Surrogate-model predictions

Compound & Method & Remark & Result \\
\hline
P63/mmc NiAs(10-11) on Pnnm Pd2B(101) & estimated r2SCAN+rVV10 & - & separation work 2.7 J/m² \\
P63/mmc Hf(0001) on P6/mmm AlB2(10-11) & estimated r2SCAN+rVV10 & - & separation work 4.46 J/m² \\
I-42d ZnGeP2(110) on Pn-3m SiC2N4(110) & estimated r2SCAN+rVV10 & - & separation work 0.38 J/m² \\
Ca(111) on TaN(001) (rock salt structure) & estimated r2SCAN+rVV10 & this method has passed no lab check, and failed one on pairs that react & ideal work of separation (W_sep) 1.53 J/m² \\